At the ML-r2SCAN+rVV10 level, Ge₁₀Si₂₀Te₇₀ glass (remark: a learned potential made the glass) shows a Young's modulus of 17.7 GPa. At the ML-r2SCAN+rVV10 with HSE06 band edges level, I4/mcm Ta2B(101) on P-3m1 SrZn2As2(0001), fit 2 (remark: this method failed a lab check) shows an electron barrier of 0.46 eV. At the ML-r2SCAN+rVV10 level, Al₂ZnPt₅ (space group Cmmm) shows a shear modulus of 99 GPa. According to ML-r²SCAN, a dilute Se solute in Zr (space group P6/mmm) has a heat of solution from its element of -1.29 eV.